Properties predicted by machine learning for possibly hypothetical materials (not first-principles results)

- rhombohedral Mn1 Rb4 S8 Sb3 [R-3m, #166]: ML-r²SCAN+rVV10 shifted to the HSE06 gap RI at 589 nm (along c) 2.64
- orthorhombic Mg1 O3 Sn1 [Cmcm, #63]: ML-r²SCAN shifted to the HSE06 gap RI at 589 nm (along c) 1.93
- rhombohedral B2 Ca1 O6 Ru1 [R-3, #148]: ML-r²SCAN shifted to the HSE06 gap RI at 589 nm (along c) 2.01
- monoclinic Br4 Cd1 Sn1 [C2/m, #12]: ML-r²SCAN shifted to the HSE06 gap + SOC RI at 589 nm (along c) 2.33
- monoclinic Bi2 Cl6 Sb1 Ti2 V1 [C2/m, #12]: ML-r²SCAN+U+rVV10 shifted to the HSE06 gap RI at 589 nm (along c) 2.90
- Zn2GeON2 [P63mc]: ML-r²SCAN shifted to the HSE06 gap RI at 589 nm (along c) 2.22
- tetragonal Ag1 Au1 F10 Pd1 Sr1 [P4_2nm, #102]: ML-r²SCAN shifted to the HSE06 gap + SOC RI at 589 nm (along c) 2.16
- rhombohedral Ac1 Br1 Mg1 Pb1 [R-3m, #166]: ML-r²SCAN shifted to the HSE06 gap + SOC RI at 589 nm (along c) 4.11